Crystal  Method  Remark  Electron barrier from the first layer into the second [eV]
AgNb0.5Sb0.5O3/KNbO3 heterojunction grown on GdScO3(001)  an ML model of a dielectric-dependent hybrid with spin–orbit coupling  this method failed a lab check  -0.68
La0.5Y0.5InO3/Sr0.5Pb0.5SnO3 on Ba0.5Sr0.5Zr0.75Sn0.25O3(001)  an ML model of a dielectric-dependent hybrid with spin–orbit coupling  this method failed a lab check  -1.25
Y0.5Bi0.5Sc0.75Lu0.25O3/AgTa0.25Nb0.75O3 heterojunction grown on KTaO3(001)  an ML model of a dielectric-dependent hybrid with spin–orbit coupling  this method failed a lab check  -2.02
β-AlIn0.5Ga0.5O3/β-Al1.25In0.5Ga0.25O3 heterojunction grown on β-Ga2O3(010)  an ML model of a dielectric-dependent hybrid with spin–orbit coupling  this method failed a lab check  0.38
β-Al0.25In0.25Ga1.5O3/β-AlIn0.25Ga0.75O3 heterojunction grown on β-In0.25Ga1.75O3(−201)  an ML model of a dielectric-dependent hybrid with spin–orbit coupling  this method failed a lab check  0.49
β-Al1.25Ga0.75O3/β-Al0.75In0.5Ga0.75O3 heterojunction grown on β-AlIn0.25Ga0.75O3(001)  an ML model of a dielectric-dependent hybrid with spin–orbit coupling  this method failed a lab check  -1.10
β-AlIn0.25Ga0.75O3/β-Al0.5In0.25Ga1.25O3 heterojunction grown on β-Al0.5In0.25Ga1.25O3(001)  an ML model of a dielectric-dependent hybrid with spin–orbit coupling  this method failed a lab check  -0.34
β-Al0.5Ga1.5O3/β-Al1.25In0.5Ga0.25O3 heterojunction grown on β-Al0.5Ga1.5O3(−201)  an ML model of a dielectric-dependent hybrid with spin–orbit coupling  this method failed a lab check  0.21
AgNbO3/CaZrO3 heterojunction grown on SrTiO3(001)  an ML model of a dielectric-dependent hybrid with spin–orbit coupling  this method failed a lab check  2.77
SrHf0.75Ti0.25O3/SrHfO3 heterojunction grown on Ba0.5Pb0.5Hf0.75Ti0.25O3(001)  an ML model of a dielectric-dependent hybrid with spin–orbit coupling  this method failed a lab check  1.33
YAl0.5Sc0.5O3/SrGeO3 heterojunction grown on Ba0.5Pb0.5TiO3(001)  an ML model of a dielectric-dependent hybrid with spin–orbit coupling  this method failed a lab check  -4.04
NaSbO3/KTa0.75Sb0.25O3 on KTaO3(001)  an ML model of a dielectric-dependent hybrid with spin–orbit coupling  this method failed a lab check  1.50
YScO3/CaZr0.75Ti0.25O3 heterojunction grown on BaSn0.75Ti0.25O3(001)  an ML model of a dielectric-dependent hybrid with spin–orbit coupling  this method failed a lab check  -1.86
SrZr0.25Ti0.75O3/SrHfO3 on GdScO3(001)  an ML model of a dielectric-dependent hybrid with spin–orbit coupling  this method failed a lab check  2.15
PbZr0.25Ti0.75O3/AgNbO3 on Ba0.5Pb0.5Zr0.5Ge0.5O3(001)  an ML model of a dielectric-dependent hybrid with spin–orbit coupling  this method failed a lab check  -0.39
β-Al0.75Ga1.25O3/β-AlGaO3 on β-Ga2O3(010)  an ML model of a dielectric-dependent hybrid with spin–orbit coupling  this method failed a lab check  0.31
SrZr0.25Ti0.75O3/PbHf0.25Ti0.75O3 on PrScO3(001)  an ML model of a dielectric-dependent hybrid with spin–orbit coupling  this method failed a lab check  -0.25
SrHfO3/KNbO3 heterojunction grown on LaSc0.5Lu0.5O3(001)  an ML model of a dielectric-dependent hybrid with spin–orbit coupling  this method failed a lab check  -3.04
SrSnO3/Sr0.5Ca0.5Zr0.5Hf0.5O3 on Ba0.5Pb0.5TiO3(001)  an ML model of a dielectric-dependent hybrid with spin–orbit coupling  this method failed a lab check  1.96
CaSnO3/NaSbO3 heterojunction grown on SrTiO3(001)  an ML model of a dielectric-dependent hybrid with spin–orbit coupling  this method failed a lab check  -1.99
CaZrO3/BaSnO3 on LSAT(001)  an ML model of a dielectric-dependent hybrid with spin–orbit coupling  this method failed a lab check  -2.73
BaZr0.5Ti0.5O3/SrZrO3 heterojunction grown on PrScO3(001)  an ML model of a dielectric-dependent hybrid with spin–orbit coupling  this method failed a lab check  1.31
β-Al1.5Ga0.5O3/β-Ga2O3 heterojunction grown on β-Al0.5Ga1.5O3(001)  an ML model of a dielectric-dependent hybrid with spin–orbit coupling  this method failed a lab check  -1.33
β-In0.25Ga1.75O3/β-Al0.5In0.5GaO3 heterojunction grown on β-Al0.75Ga1.25O3(010)  an ML model of a dielectric-dependent hybrid with spin–orbit coupling  this method failed a lab check  0.10